ML estimates for materials that may not exist

We ran ML-r2SCAN+rVV10 on the (10-10) surface of Cu3ZnAs4 [P-3m1] and found that its γ_surf is 0.65 J m-2.